Estimates, from a fitted model

# ML-estimated modulus of compression [GPa]; ML-estimated total thermal conductivity [W/(cm K)]
Ba<sub>2</sub>CaCu<sub>2</sub>(LaO<sub>4</sub>)<sub>2</sub> 104 0.0232
Mn<sub>2</sub>SiC 179 0.149
CoCu2Si2 157 0.294
H4As4NClO6 25.0 0.0142
LiGaH<sub>4</sub> 10.0 0.0340
Sc<sub>0.41</sub>Zr<sub>0.59</sub>C<sub>0.94</sub> 195 0.249
AlCoS<sub>3</sub> 68 0.0357
SrAlO<sub>2</sub> 104 0.115
Sr<sub>4</sub>ZrP<sub>4</sub> 49.2 0.0173
Zn<sub>0.666</sub>Cd<sub>0.074</sub>Fe<sub>0.18</sub>Mg<sub>0.08</sub>C<sub>2</sub>O<sub>4</sub> 48.9 0.0272
K<sub>2</sub>OsO<sub>4</sub> 54 0.0222
Mn<sub>4.99</sub>Co<sub>0.01</sub>H<sub>8</sub>S<sub>3</sub>O<sub>16</sub> 49.0 0.0190
CaCo6 121 0.309
I<sub>2</sub>Pt 21.7 0.0254
SiAsO 26.3 0.066
Ir<sub>2</sub>Mg<sub>4</sub>O<sub>11</sub>W 171 0.0405